Machine-learning estimates, not calculations

[ML-predicted r²SCAN+rVV10] P-421m BaTe3(001) on Fm-3m LiF(100): work of interfacial separation = 0.16 J/m²
[ML-predicted r²SCAN+rVV10] Pa-3 PdSb2(111)/Im-3m Mo(100) stack: work of interfacial separation = 3.54 J/m²
[ML-predicted r²SCAN+rVV10] P63/mmc Ti3Al(20-21)/P63/mmc Pt2B(10-10) stack: work of interfacial separation = 4.81 J/m²
[ML-predicted r²SCAN+rVV10] Pm-3m TiRe(100)/P63/mmc Ti(10-11) stack: work of interfacial separation = 6.37 J/m²